ML estimates for possibly hypothetical materials (not simulated directly).

Y9Sc6Cu10Sn15Pd20 (I-4m2, no. 119) by ML-DFT (LDA) => K0 128 GPa
Y2Ta3Sn4 (Pnma, no. 62) by ML-DFT-r2SCAN => K0 116 GPa
Mg4Pd2CoSn (R-3m) by ML-DFT-r2SCAN => K0 81 GPa
LiGdH4 (Pnc2, no. 30) by ML-DFT-r2SCAN => K0 50.7 GPa
Sc2AlGe3 (Pnma) by ML-DFT-PBEsol => K0 87 GPa
AcOsGe3 (Pm-3n) by ML-DFT-r2SCAN => K0 112 GPa
RbLaAu2Ga2 (P63/mmc, no. 194) by ML-DFT-r2SCAN => K0 41.7 GPa
Mg2Ti3Nb20W15 (Im-3m) by ML-DFT-r2SCAN => K0 203 GPa